| crystal | symmetry | case | theory | remark | result |
|---|---|---|---|---|---|
| Er3ScTe3SO18 | Imm2 | interstitial Er | ML-r2SCAN with HSE06 band edges | further charges may be stable; 4f levels left out | (0/1-) defect level above the top of the valence band 3.40 eV |
| orthorhombic Sr2PdO3(001) deposited on cubic ZrO2(111) | - | - | ML-r2SCAN+rVV10 with HSE06 band edges | - | band offset VBM(Sr2PdO3) − VBM(ZrO2) 2.93 eV |
| Pt2SnS6 | C2/m | As_S defect, in the growth environment that most promotes this defect | ML-r2SCAN+rVV10 with HSE06 band edges | further charges may be stable | formation energy (EF = Eg/2) 1.17 eV |
| Mo2N on Ge(001) | - | - | ML-r2SCAN with HSE06 band edges | this method failed a lab check | n-type Schottky barrier 0.63 eV |